Machine-learning estimates, not calculations

ML-r²SCAN+rVV10 predicts that R-3c Ti2O3(0001) on Fm-3m YB12(111) has a work of separation of 2.87 J/m².

ML-r²SCAN+rVV10 gives tetragonal TiAl$_3$(101) with an orthorhombic CuTe(001) overlayer a work of separation of 1.2 J/m².